{"formula": "CsGdS2", "sg": "R-3m", "xc": "ML-r2SCAN+rVV10 shifted to the HSE06 gap", "birefringence Δn at long wavelengths": 0.073}
{"formula": "Fe6La6Mg", "sg": "P6/mmm", "xc": "ML-r2SCAN", "figure of merit ρλ along the optimal transport axis [×10⁻¹⁶ Ω m²]": 29.8}